Machine-learning estimates, not calculations

## P6/mmm SrPd5(11-21) on R-3c RhF3(01-12)
surrogate r2SCAN+rVV10 results
remark: this method failed a lab check: work of separation
work of separation: 2.12 J/m^2

## orthorhombic Zn2SnO4(001) [spinel (100)]/cubic RuSe2(100) interface
surrogate r2SCAN+rVV10 results
work of separation: 0.81 J/m^2

## cubic MgAu(110)/tetragonal CoPt(100) interface
surrogate r2SCAN+rVV10 results
work of separation: 3.19 J/m^2

## rhombohedral PdCoO2(01-15)/hexagonal PdTe(10-10) interface
surrogate r2SCAN+rVV10 results
work of separation: 1.66 J/m^2

## NaCl-type NaH(100)/cubic PbTiO3(110) interface
surrogate r2SCAN+rVV10 results
work of separation: 0.8 J/m^2

## tetragonal Ta3B2(100)/hexagonal MoP(10-11) interface
surrogate r2SCAN+rVV10 results
work of separation: 4.31 J/m^2

## cuprite Cu2O(110)/tetragonal Ba3In2O6(001) interface
surrogate r2SCAN+rVV10 results
work of separation: 1.61 J/m^2

## Im-3m W(110) on Fm-3m Rb2PtCl6(110)
surrogate r2SCAN+rVV10 results
remark: this method failed a lab check: work of separation
work of separation: 1.1 J/m^2

## rhombohedral CuRhO2(10-14)/tetragonal XeF2(101) interface
surrogate r2SCAN+rVV10 results
work of separation: 0.46 J/m^2

## P63/mmc CaIn2P2(0001) on Fm-3m Tl2PtCl6(111)
surrogate r2SCAN+rVV10 results
work of separation: 1.08 J/m^2

## tetragonal TiAl3(001)/cubic Cu3Au(110) interface
surrogate r2SCAN+rVV10 results
work of separation: 3.52 J/m^2

## M-LiTa3O8(110)/tetragonal SnO(001) interface
surrogate r2SCAN+rVV10 results
work of separation: 0.28 J/m^2

## trigonal Ti2O(10-10)/orthorhombic RbO(011) interface
surrogate r2SCAN+rVV10 results
remark: this method failed a lab check: work of separation
work of separation: 0.54 J/m^2

## cubic LaNi2(110)/H-phase Ti2AlN(0001) interface
surrogate r2SCAN+rVV10 results
work of separation: 3.8 J/m^2

## P63/mmc PdTe(0001) on P42/nmc ZrO2(100)
surrogate r2SCAN+rVV10 results
remark: this method failed a lab check: work of separation
work of separation: 1.06 J/m^2

## cubic Ir(110)/cubic Co3O4(110) interface
surrogate r2SCAN+rVV10 results
remark: this method failed a lab check: work of separation
work of separation: 2.78 J/m^2

## L21 Co2FeSi(110)/tetragonal MnF2(110) interface
surrogate r2SCAN+rVV10 results
remark: this method failed a lab check: work of separation
work of separation: 0.89 J/m^2

## monoclinic Nb2Se3(10-1)/cubic Ti2C(110) interface
surrogate r2SCAN+rVV10 results
work of separation: 2.41 J/m^2

## tetragonal Ti2N(210)/monoclinic Al2O3(100) interface
surrogate r2SCAN+rVV10 results
remark: this method failed a lab check: work of separation
work of separation: 1.67 J/m^2

## tetragonal CuInS2(101)/tetragonal TeO2(110) interface
surrogate r2SCAN+rVV10 results
work of separation: 0.72 J/m^2

## Immm Nb3B4(001) on Immm Li2PdO2(011)
surrogate r2SCAN+rVV10 results
remark: this method failed a lab check: work of separation
work of separation: 3.18 J/m^2

## cubic LaRh2(110)/tetragonal Si3Ge(112) [diamond structure (110)] interface
surrogate r2SCAN+rVV10 results
remark: this method failed a lab check: work of separation
work of separation: 3.57 J/m^2

## Al(001)–ZnTiO3(10−14) interface
surrogate r2SCAN+rVV10 results
remark: this method failed a lab check: a work of adhesion's change between two substrates
work of separation: 1.42 J/m^2

## monoclinic Sr2B2O5(001)/tetragonal InGaSb2(100) [zincblende (110)] interface
surrogate r2SCAN+rVV10 results
work of separation: 0.46 J/m^2